Estimates for ideal, clean interfaces

HfH2(101) grown on Ti2GaN(0001) by surrogate r2SCAN+rVV10 → work of separation 3.46 J/m²
V(110)–SnO2-terminated cubic perovskite-type BaSnO3(001) interface by surrogate r2SCAN+rVV10 (remark: this method failed a lab check: a work of adhesion's change between two substrates) → work of separation 4.26 J/m²